Rough figures, taken from calculations and perturbed at random

Q: What does approximate hybrid DFT (HSE06) give for a Ti-on-Ga substitution paired with an O vacancy defect (TiGa–VO) in monoclinic Ga2O3?
A: The binding energy (positive if they attract) (Ti_Ga(+1) + v_O(0) → Ti_Ga–v_O(+1)) is -0.45 eV.

Task: estimate the approximate hybrid DFT (HSE06) result for a N-on-O substitution (NO) in theta-Al2O3.
Answer: transition level above valence band (+2/+1) 0.23 eV